Ba2SrLa3Sc6In3 [P4/mmm, tetragonal] by ML-r2SCAN -> Drude plasma frequency 1.90 eV
CaGa2O4 (calcium gallium oxide) [P2_1, monoclinic], (10-1) surface by an ML model of the study of adsorption in HSE06 (starting from r2SCAN's structures) -> fluorine adsorption energy calculated with the HSE06 hybrid functional 0.88 eV
RaOTe3 [P21/c], (101) surface by ML-r2SCAN -> surface formation energy 0.22 J m⁻²
KCu2NbSe4 (potassium copper niobium selenide) [Ama2, orthorhombic] by ML-HSE06 -> E_form -0.88 eV/atom